All values below are estimates from a machine-learned model of what the named method would give, not calculations or measurements. Some random noise has been added.

Next is the interface between Au(001) and Si-ended CoSi(111) containing 1.2e15 hydrogen atoms per square centimetre (remark: this method has passed no lab check, and failed one on pairs that react), where ML-predicted r2SCAN+rVV10 puts the relaxed work of separation at 1.4 J/m^2.
For W(110) bonded to Ti-ended Ti5Si3(0001) with carbon at 8.4 atoms per nm² in between (remark: not checked against measurements), the ML-predicted r2SCAN work of separation is about 3.70 J/m^2.
In this work, the relaxed interfacial work of separation for the Zn(0001)/Ti-ended Ti2AlC(0001) interface after the addition of an amount of fluorine equivalent to 0.78 ML (remark: not checked against measurements) at the ML-predicted r2SCAN level is 0.2 J/m^2.
Next is the interface between Pb(001) and Si-ended Mo3Si(110) containing hydrogen at a coverage of 0.44 ML (remark: not checked against measurements), where ML-predicted r2SCAN puts the relaxed work of adhesion at 0.8 J/m^2.
What does ML-predicted r2SCAN give for the dopant segregation energy (best interface site relative to the semiconductor interior, negative if the interface is preferred) of the gallium-on-Ge substitution at the junction of CoSi (FeSi type) and Ge(111) (remark: an idealized interface)? -0.28 eV.
Based on ML-predicted r2SCAN, the minimum segregation energy (interface minus semiconductor interior, at the most favourable site) for an interstitial boron atom at the interface that SiGe(100) forms with VSi2 (CrSi2 type) (remark: an idealized interface) is estimated at about -3.6 eV.
Density functional theory with ML-predicted HSE06 puts the Eb for neutral defects (isolated defects minus complex) for the tantalum–carbon complex (Ta(i)–C(As)) in CuAu-type GaInAs2 (an ordered alloy) at 2.0 eV.
For a system consisting of bismuth on a host lattice site sitting between the La film and the Si(111) surface (remark: an idealized interface), the ML-predicted r2SCAN dopant segregation energy (best interface site relative to the semiconductor interior, negative if the interface is preferred) is -0.5 eV.
With ML-predicted r2SCAN+rVV10, the relaxed work of separation (cost per unit area of detaching the film, with the impurity on the more favourable face) for the Cr(110)-on-VC(110) interface carrying fluorine impurities at 1.1e15 cm⁻² (remark: this method has passed no lab check, and failed one on pairs that react) is 1.5 J/m^2.
With ML-predicted r2SCAN+rVV10, the work of separation (relaxed, with the impurity staying on whichever surface gives the lower energy) for Cu(001) on baddeleyite-type HfO2(-111) with sulfur at a coverage of 1/3 ML trapped beneath the film (remark: this method failed a lab check: a work of adhesion's change between two substrates) is 0.4 J/m^2.
The binding energy of the complex (> 0 is attractive) for neutral defects that ML-predicted HSE06 assigns to a B interstitial defect adjacent to interstitial Ti in anatase (titanium dioxide) is -0.9 eV.
Evaluating the complex binding energy (sum of the two neutral formation energies minus that of the neutral pair) for an extra gold atom on the monolayer adjacent to aluminum substituting for Mo in 1L MoSe2 with ML-predicted HSE06 gives 1.3 eV.
ML-predicted HSE06 predicts the binding energy (positive if they attract) (between neutral defects) for substitutional O on the C site next to substitutional Te on the C site in 4H-CSi to be 1.26 eV.
For the segregation energy (dopant energy at the best interface site minus that inside the semiconductor) of a single palladium interstitial at the buried interface of Ca5Ge3-covered Si(110) (remark: an idealized interface), ML-predicted r2SCAN yields -1.7 eV.
This section concerns a Sb atom occupying a Si lattice site next to an As atom occupying a Si lattice site in zinc-blende SiGe (F-43m, #216, an ordered alloy), whose association energy for neutral defects (> 0 is attractive) in ML-predicted HSE06 is 0.5 eV.
According to ML-predicted r2SCAN+rVV10, the work of separation (relaxed, with the impurity staying on whichever surface gives the lower energy) for Ni(001) in contact with VC(001) across an interface containing carbon at 13.0 atoms per nm² (remark: this method has passed no lab check, and failed one on pairs that react) equals 2.07 J/m^2.
